- Si4PbSe2S8 (Pca21): ML-r2SCAN+SOC magnitude of the conduction-band spin splitting 39 meV
- NaSr₄Nb₃O₁₂ (Im3̄m): ML-r2SCAN+SOC magnitude of the conduction-band spin splitting 0 meV
- Y₂ThSe₅ (Pnma): ML-r2SCAN+SOC magnitude of the conduction-band spin splitting 0 meV
- CaTa2O4 (Pbcm): ML-r2SCAN+SOC magnitude of the conduction-band spin splitting 0 meV
- Sr₁₃Sn₈Si₆As₂₂ (I4̄2m): ML-r2SCAN+SOC magnitude of the conduction-band spin splitting 0 meV
- O36H44 (P-1): ML-r2SCAN+SOC magnitude of the conduction-band spin splitting 0 meV
- C4F10BaN8O6 (P-1): ML-r2SCAN+SOC magnitude of the conduction-band spin splitting 0 meV
- Fr4Ga3Sn6HBr18 (Cmmm): ML-r2SCAN+SOC magnitude of the conduction-band spin splitting 0 meV